Machine-learning estimates, not calculations

* P63/mmc RhTe(10-10) on Cmcm Fe3Al2Si4(010): surrogate r2SCAN+rVV10 work of separation 2.51 J/m²
* RuO$_{2}$(101) (P4$_{2}$/mnm)/NiGe(011) (Pnma) interface: surrogate r2SCAN+rVV10 work of separation 1.5 J/m²